Surrogate-model predictions

* zinc-blende GaP, nearest-neighbor pair of S substituting for P and Nb in place of one Ga atom: estimated HSE06 (remark: shallow levels aren't counted) location of ε(+2/+1) above the valence band edge 0.47 eV
* tungstenite (WS2) in P63/mmc, empty S lattice site next to a single Cl atom replacing S: ML-estimated HSE06 (remark: shallow levels aren't counted) ε(0/-1) − E_V 1.28 eV
* LaAlO3 in R-3c, Mo migration by the interstitial mechanism, rhombohedral, charge 0: estimated r2SCAN migration barrier 1.57 eV
* HfZrO4 in Pc, Mn_i-Mn_i pair, an ordered alloy: surrogate HSE06 (remark: shallow levels aren't counted) energy of the +7/+6 transition below the conduction band bottom 4.58 eV
* wurtzite BeO, nearest-neighbor pair of a sulfur atom occupying an oxygen site and a Li_Be substitution: ML-estimated HSE06 (remark: shallow levels aren't counted) transition level below conduction band (+3/+2) 9.21 eV
* AlAs, diffusing N interstitials in the -3 charge state, zinc-blende: ML-estimated r2SCAN activation energy for migration 1.6 eV
* α-quartz SiO2, complex of C on the Si site and Ca in place of one Si atom: surrogate HSE06 binding energy of the pair in charge state -1 1.54 eV
* α-Al2O3, nearest-neighbor pair of Mg on the Al site and an In_Al substitution: surrogate HSE06 binding energy (positive if they attract) (between neutral defects) 0.16 eV
* zinc-blende CdTe in F-43m, Ag_Cd substitutional defect immediately neighbouring Na substituting for Cd: ML-estimated HSE06 pair binding energy at total charge -2 -0.27 eV
* zinc-blende GaAs, Ta substituting for Ga immediately neighbouring one C atom in an interstitial position: ML-HSE06 complex binding energy, Ta_Ga(+2) + C_i(0) → Ta_Ga–C_i(+2) 0.53 eV
* InGaZnO4 in P2/m, Mg substituting for In immediately neighbouring Y at a site normally held by In, an ordered alloy: ML-predicted HSE06 (remark: shallow levels aren't counted) ε(0/-1) measured down from the conduction band edge 2.44 eV
* 2H-MoS2 in P63/mmc, one Si atom in place of a host Mo atom and a vacancy left by a missing Mo atom side by side: ML-predicted HSE06 (remark: shallow levels aren't counted) 0/-1 transition level relative to the CBM (downward) 1.23 eV